Surrogate-model predictions

| Crystal | Method | Remark | Work of separation W$_{sep}$ [J m⁻²] |
|---|---|---|---|
| Ti-terminated Mn5Si3-structured Ti$_{5}$Si$_{3}$(0001) covered by Cu$_{3}$Au(111) | surrogate r2SCAN+rVV10 | this method has passed no lab check, and failed one on pairs that react | 3.72 |